Surrogate-model predictions

{"formula": "tetragonal HfSiS(001)/cubic ZnSe(100) junction", "xc": "surrogate r2SCAN+rVV10", "remark": "this method failed a lab check: work of separation", "work of separation [J/m2]": 0.31}
{"formula": "cubic RhSi(110)/rhombohedral Th3N4(0001) junction", "xc": "surrogate r2SCAN+rVV10", "remark": "this method failed a lab check: work of separation", "work of separation [J/m2]": 1.91}
{"formula": "tetragonal Cu2ZnGeS4(110)/monoclinic SrNb2O6(010) junction", "xc": "surrogate r2SCAN+rVV10", "work of separation [J/m2]": 0.42}
{"formula": "rutile-type CoF2(100)/cubic SrS(100) junction", "xc": "surrogate r2SCAN+rVV10", "work of separation [J/m2]": 0.7}